Q: What does ML-HSE06 give for the (001) surface of Cs2AgBi2 (space group Cmcm) (from the bulk band edges)?
A: The ionization potential is 2.86 eV.

Task: estimate the ML-HSE06 result for the (10-14) facet of Na3Sr2TaS6 (space group R3c) (from the bulk band edges).
Answer: ionization potential 5.12 eV

Q: What does ML-r2SCAN+rVV10 give for amorphous La57Co26Fe17 oxide (remark: a learned potential made the glass)?
A: The density is 6.07 g/cm³.

Task: estimate the ML model of the study of adsorption in HSE06 (starting from r2SCAN's structures) result for the (10-17) facet of Al4GaN2 (space group R-3m).
Answer: adsorption energy of H by HSE06 -0.44 eV

Task: estimate the ML-r2SCAN+rVV10 with HSE06 band edges result for single-layer GaS contacted by Fe(110) (remark: this method failed a lab check).
Answer: electron barrier 0.74 eV

Task: estimate the ML-HSE06 result for a F vacancy defect in Ba(AsF6)2 (space group P1) (remark: further charges may be stable).
Answer: transition level above valence band (0/-1) 5.12 eV

Task: estimate the ML-r2SCAN with HSE06 band edges result for the 3C-SiC(110)/Mo3Ga interface (remark: this method failed a lab check).
Answer: electron barrier 0.50 eV

Task: estimate the ML-r2SCAN+rVV10 result for single-layer GaSe contacted by Ta2Se.
Answer: unrelaxed work of separation 0.28 J/m²

Q: What does ML-r²SCAN give for KSb2(PO4)(TeO4)2 (space group P-1)?
A: The formation energy is -1.59 eV/atom.

Q: What does ML-r²SCAN give for Na3Li2BaNbNiAs4 (space group P1)?
A: The formation energy is -0.75 eV/atom.

Q: What does ML-PBEsol give for the (10-11) surface of Nb3AuC2 (space group P-3m1)?
A: The work function is 3.88 eV.

Q: What does ML-r2SCAN with HSE06 band edges give for a W-on-Ta substitution in Ta2O5 (space group Cm) (optimal growth conditions for forming the defect) (remark: further charges may be stable)?
A: The formation energy with Fermi level in mid gap is 0.42 eV.